Formula	Symmetry	Functional	Reflectance (633 nm) [%]
Hf2CF	P4/mmm	ML-r²SCAN	63
C₆Fe₅Si₃Ta₄Zr₁₁	No. 156	ML-r²SCAN	52
Si₄Y	No. 74	ML-r²SCAN	63
ZrCoPZn	P4mm	ML-r²SCAN	52
BaIn₂NiPt	No. 119	ML-r²SCAN	57
Sc2Mn6NiRu2Pt	I4mm	ML-r²SCAN	56
Li₃Ta₅	No. 190	ML-r²SCAN	58
CaGa₈In₁₀Pd₃	No. 69	ML-r²SCAN	79
AlBe₅In₆	No. 71	ML-r²SCAN	78
B₆Fe₂Ta	No. 191	ML-r²SCAN	54
Co₅Fe₂Mn₆MoNb₁₀	No. 89	ML-r²SCAN	60
CCuGeSc₂	No. 24	ML-r²SCAN	46
AgInSn	No. 216	ML-r²SCAN	78
PdCuAuZn	Pmmm	ML-r²SCAN	65
Ag₃CaGe	No. 107	ML-r²SCAN	60
Ni₂RuSc₄	No. 166	ML-r²SCAN	49